Machine-learning estimates, not calculations

HfO2 in Pca21, Ta on Hf's site next to interstitial Cu; ML-HSE06 hybrid DFT; association energy (Ta_Hf× + Cuᵢ′ → (Ta_Hf-Cuᵢ)′, energy cost of separating the pair) 0.77 eV